Estimated by a model fitted to DFT

compound & method & remark & result \\
\hline
Al(111)/Sb2Te2Se(0001) & surrogate r²SCAN+rVV10 & this method failed a lab check: work of separation & separation work 0.44 J/m² \\
Y3Ge4(001)/BiGaO3(100) & surrogate r²SCAN+rVV10 & this method failed a lab check: work of separation & separation work 2.29 J/m² \\
Tl(0001) on RhSi(110) (FeSi structure) & surrogate r²SCAN+rVV10 & this method has passed no lab check, and failed one on pairs that react & ideal work of separation (W_sep) 1.39 J/m² \\
Fm-3m ErSb(100) on P-6m2 WN(0001) & surrogate r²SCAN+rVV10 & - & separation work 3 J/m² \\
I4/mcm Pt3Ge(112) on Pm-3m Ca3BiN(110) & surrogate r²SCAN+rVV10 & this method failed a lab check: work of separation & separation work 2.1 J/m² \\
Gd2BiO2(101)/NbGa3(101) & surrogate r²SCAN+rVV10 & - & separation work 1.69 J/m² \\
V3Si(100)/HfH2(101) & surrogate r²SCAN+rVV10 & - & separation work 3.14 J/m² \\
MnPt(101)/ZrIr3(111) & surrogate r²SCAN+rVV10 & - & separation work 4.69 J/m² \\
GaPO4(01−12) (berlinite type) covered by Fe(110) & surrogate r²SCAN+rVV10 & this method failed a lab check: a work of adhesion's change between two substrates & ideal work of separation (W_sep) 1.73 J/m² \\
Pnma Cr3C(010) on P63mc CdBr2(0001) [4H polytype] & surrogate r²SCAN+rVV10 & this method failed a lab check: work of separation & separation work 0.75 J/m² \\
P63/mmc Ti2InN(10-10) on R3m NiS(10-11) & surrogate r²SCAN+rVV10 & - & separation work 1.79 J/m² \\
CoSi2(111) (fluorite type) covered by Ca(001) & surrogate r²SCAN+rVV10 & this method has passed no lab check, and failed one on pairs that react & ideal work of separation (W_sep) 2.57 J/m² \\